- ZrWMoO₇ in No. 12, oxygen diffusion via vacancies, ion charge: -2, path: the easiest: ML-HSE06 on a learned potential's paths barrier height for migration 1.01 eV
- MgNi₆Si₆ in No. 191: ML-r²SCAN shear modulus 87 GPa
- body-centered tetragonal In, phosphorus dissolved at low concentration: ML-r²SCAN dissolution energy from the elemental solute 0.86 eV
- ML WSi₂N₄ contacted by Zr (10-10): ML-r²SCAN+rVV10 with HSE06 band edges (remark: this method failed a lab check) n-type barrier height 0.23 eV
- Cc Cu2SiS3(010) on Pnma SrCaSi(100), fit 2: ML-r²SCAN+rVV10 (remark: this method failed a lab check) ideal work of separation 1.36 J/m²
- ML BiOI contacted by TaSe₂: ML-r²SCAN+rVV10 with HSE06 band edges (remark: this method failed a lab check) n-type barrier height 0.76 eV
- HfRh₆Al₅ in No. 65: ML-r²SCAN ΔHf -1.11 eV atom⁻¹
- Fe2SBr2 in Fmm2, at 300 K: ML-r²SCAN κL (isotopically pure) 1.77 W/mK
- SrCr₂Mo₄O₁₆(0001) surface in No. 166: ML-r²SCAN E_surf 0.51 J/m²
- Ta2Ru5ZnB2 in P4/mbm: ML-r²SCAN bulk modulus K 284 GPa
- BiCuO(PO₄) in No. 2: ML-r²SCAN mh 8.4 m_0
- Zr-terminated CaZrO₃ (010) with an Y (0001) overlayer: ML-r²SCAN+rVV10 (remark: this method failed a lab check) ideal work of separation 2.06 J/m²
- KCaAs(001) surface in No. 129: ML-r²SCAN IP 2.58 eV
- Li₂BaCaV₂O₈ in No. 81: ML-r²SCAN high-frequency dielectric constant ε∞ (r2SCAN) 3.45
- Be₂Ge₂As₃P in No. 5, phosphorus monovacancy: ML-HSE (remark: further charges may be stable) (0/-) defect level above the top of the valence band 0.78 eV
- K₂BeSiS₄(10-1) surface in No. 5, from the bulk band edges: ML-HSE IP 5.34 eV
- SiSeF₈(0001) surface in No. 147, from the bulk band edges: ML-r²SCAN+rVV10 IP 9.47 eV
- Ni₅S₄BrClO₁₂(001) surface in No. 2, from the bulk band edges: ML-r²SCAN+U+rVV10 IP 7.06 eV
- Sr2Ag6B in Fm-3m: ML-r²SCAN electrical resistivity at 300 K 19.1 μΩ·cm
- LiTi₂Cl₆ in No. 162: ML-r²SCAN+rVV10 mh 6.4 m_0
- amorphous Si63Ta31Ti6 oxide: ML-HSE (remark: a learned potential made the glass) predicted band gap including tail states 5.08 eV
- amorphous Si–La–O–N (34 at.% Si, 7 at.% La, 20.1 at.% O and 38.9 at.% N): ML-r²SCAN+rVV10 (remark: a learned potential made the glass) elastic modulus 153 GPa
- amorphous GeTeSe (atomic ratio Ge:Te:Se = 26:15:59): ML-r²SCAN+rVV10 (remark: a learned potential made the glass) mass density 4.40 g/cm3
- Tl in Cu at 900 K: ML-r²SCAN grain-boundary segregation free energy ΔG_seg -0.72 eV